Rough figures, taken from calculations and perturbed at random

At the approximate HSE level, Al on Hf's site next to Si on Hf's site in HfZrO4 [Pc] (an ordered alloy) shows a binding energy E_b (Al_Hf′ + Si_Hf^× → (Al_Hf-Si_Hf)′, positive means attraction) of 0.79 eV. At the approximate HSE level, Hf-site Y next to Hf-site Mg (YHf–MgHf) in m-HfO2 (remark: the host may rearrange around Mg_Hf–Y_Hf(+1); the host may rearrange around Mg_Hf(+1)) shows a binding energy E_b (Mg_Hf^• + Y_Hf^× → (Mg_Hf-Y_Hf)^•, positive means attraction) of 1.21 eV.